Surrogate-model predictions

P interstitial migration in yttrium oxide (Ia-3, cubic) (bixbyite, 1- charge state) was studied in ML-hybrid DFT (HSE06), where its migration barrier equals 1.45 eV. A Ga-for-B substitution complexed with an interstitial Na atom in hexagonal boron nitride was studied in ML-hybrid DFT (HSE06), where its pairing energy for EF = Ev + Eg/2 (energy cost of separating the pair) equals 0.53 eV.